According to ML-r2SCAN+rVV10, ZrNCl monolayer contacted by IrTe₂ has a unrelaxed work of separation of 0.2 J/m².

At the ML-r2SCAN+rVV10 level, MoSe₂ monolayer contacted by PtTe shows a unrelaxed work of separation of 0.3 J/m².

According to ML-r2SCAN+rVV10, MoSe₂ monolayer contacted by Td-WTe₂ has a unrelaxed work of separation of 0.3 J/m².

According to ML-r2SCAN+rVV10, SnS monolayer contacted by Bi(0001) has a unrelaxed work of separation of 0.4 J/m².

At the ML-r2SCAN+rVV10 level, MoSSe monolayer (Se side down) contacted by WSi₂(110) shows a unrelaxed work of separation of 0.8 J/m².

At the ML-r2SCAN+rVV10 level, monolayer PbI2 on Zn(0001) shows a unrelaxed work of separation of 0.3 J/m².

According to ML-r2SCAN+rVV10, monolayer Bi2Se3 on IrTe2 has a unrelaxed work of separation of 0.3 J/m².

According to ML-r2SCAN+rVV10, SnSe monolayer contacted by RuO₂(110) has a unrelaxed work of separation of 1.8 J/m².

According to ML-r2SCAN+rVV10, monolayer GeSe on Pt(100) has a unrelaxed work of separation of 3.0 J/m².

At the ML-r2SCAN+rVV10 level, monolayer SnS2 on Nb(110) shows a unrelaxed work of separation of 8.5 J/m².

According to ML-r2SCAN+rVV10, ZrS₂ monolayer contacted by V(110) has a unrelaxed work of separation of 3.4 J/m².

At the ML-r2SCAN+rVV10 level, WSSe monolayer (S side down) contacted by Sb(011̄2) shows a unrelaxed work of separation of 0.3 J/m².

According to ML-r2SCAN+rVV10, ZrS₂ monolayer contacted by Re(101̄0) has a unrelaxed work of separation of 2.7 J/m².

At the ML-r2SCAN+rVV10 level, PtTe₂ monolayer contacted by NiSi₂(111) shows a unrelaxed work of separation of 0.8 J/m².

At the ML-r2SCAN+rVV10 level, GaSe monolayer contacted by Re(101̄0) shows a unrelaxed work of separation of 2.0 J/m².

At the ML-r2SCAN+rVV10 level, monolayer GaS on ZrC(100) shows a unrelaxed work of separation of 0.5 J/m².

At the ML-r2SCAN+rVV10 level, GaSe monolayer contacted by CoSi₂(110) shows a unrelaxed work of separation of 0.4 J/m².

According to ML-r2SCAN+rVV10, monolayer α-In2Se3 (tetrahedral In down) on VS2 has a unrelaxed work of separation of 0.2 J/m².

According to ML-r2SCAN+rVV10, monolayer MoS2 on TaN(100) has a unrelaxed work of separation of 1.6 J/m².

At the ML-r2SCAN+rVV10 level, SnSe monolayer contacted by ZrN(100) shows a unrelaxed work of separation of 1.3 J/m².

At the ML-r2SCAN+rVV10 level, monolayer SnS2 on ZrSiS shows a unrelaxed work of separation of 0.2 J/m².

At the ML-r2SCAN+rVV10 level, WS₂ monolayer contacted by VN(100) shows a unrelaxed work of separation of 0.6 J/m².

According to ML-r2SCAN+rVV10, GeS monolayer contacted by In(101) has a unrelaxed work of separation of 0.5 J/m².

According to ML-r2SCAN+rVV10, PtSe₂ monolayer contacted by Ag(111) has a unrelaxed work of separation of 0.9 J/m².

At the ML-r2SCAN+rVV10 level, WSSe monolayer (S side down) contacted by NiTe₂ shows a unrelaxed work of separation of 0.3 J/m².

According to ML-r2SCAN+rVV10, GeSe monolayer contacted by CuZn(110) has a unrelaxed work of separation of 1.1 J/m².

At the ML-r2SCAN+rVV10 level, SnSe monolayer contacted by NbN(100) shows a unrelaxed work of separation of 1.5 J/m².

At the ML-r2SCAN+rVV10 level, WSi₂N₄ monolayer contacted by Ta(110) shows a unrelaxed work of separation of 0.3 J/m².

According to ML-r2SCAN+rVV10, monolayer arsenene on W(100) has a unrelaxed work of separation of 5.2 J/m².

According to ML-r2SCAN+rVV10, Bi₂Se₃ monolayer contacted by ZrTe₂ has a unrelaxed work of separation of 0.3 J/m².

At the ML-r2SCAN+rVV10 level, InSe monolayer contacted by Sb(0001) shows a unrelaxed work of separation of 0.2 J/m².